Estimated by a model fitted to DFT

formula, space group, system, theory, remark, result
monoclinic HfO2, -, extra Be atom between lattice sites adjacent to substitutional Mn on the Hf site, surrogate HSE06, shallow levels aren't counted, E(+1/0) − E_VBM 2.13 eV
α-quartz SiO2, P3221, Se_O substitution paired with a K atom at an interstitial site, ML-estimated HSE06, shallow levels aren't counted, ε(+1/-1) above the valence band maximum 6.15 eV
"Hf0.5Zr0.5O2 in hafnia's polar orthorhombic form, with Hf and Zr in alternate (001) planes", -, nearest-neighbor pair of P on the Hf site and a C atom occupying an O site, ML-HSE06, shallow levels aren't counted, transition level above valence band (-1/-3) 4.89 eV